Machine-learning estimates, not calculations

formula & space group & case & method & result \\
\hline
Si & Fd-3m & 0 state of interstitial Zr atoms, diamond-cubic & ML-r2SCAN & migration barrier 2.21 eV \\
GaP & F-43m & N_P bound to a nearest-neighbour P vacancy carrying total charge +1, zinc-blende & surrogate HSE06 & migration barrier 2.83 eV \\
ZrO2 & - & Fe interstitial in charge state +3, tetragonal & surrogate r2SCAN & migration barrier 2.26 eV \\
bulk hexagonal BN & - & Ru interstitial, q = 0 & estimated r2SCAN & energy barrier for diffusion (excluding formation) 0.36 eV \\
C & - & Ag_C bound to a nearest-neighbour C vacancy, q = +1, diamond-cubic & surrogate HSE06 & migration barrier 8.59 eV \\
rutile TiO2 & - & Mo_int [+3] & estimated HSE06 & migration enthalpy 1.91 eV \\
rhombohedral YOF & - & +1 state of the interstitial I atom & ML-predicted r2SCAN & long-range migration barrier 1.31 eV \\
YF3 & Pnma & Cu migration by the interstitial mechanism, orthorhombic, charge +2 & surrogate r2SCAN & migration barrier 1.61 eV \\
β-Ga2O3 & - & -3 state of Mn_Ga bound to a nearest-neighbour Ga vacancy & estimated HSE06 & rate-limiting migration barrier 2.02 eV \\
rock-salt MgO & - & Mg-site Sn with an adjacent Mg vacancy carrying total charge -2 & ML-HSE06 & migration barrier 2.45 eV \\
θ-Al2O3 & - & 0 state of Fe(i) & ML-HSE06 & migration barrier 0.27 eV \\
SiC & P63mc & I_Si + V_Si complex in charge state -1, 4H & ML-HSE06 & migration barrier 5.29 eV \\
TiC & - & Sb_C + V_C complex, rock-salt & ML-estimated r2SCAN & rate-limiting migration barrier 4.99 eV \\
fluorite CaF2 & - & Sn_i [+2] & ML-r2SCAN & migration barrier 1.78 eV \\
InGaZnO4 & P2/m & Fe migration by the interstitial mechanism, ordered crystalline, charge +4 & ML-predicted r2SCAN & migration barrier 1.46 eV \\
HfO2 & Pca21 & migration of interstitial Cu, polar orthorhombic, charge -1 & surrogate r2SCAN & energy barrier for diffusion (excluding formation) 1.01 eV \\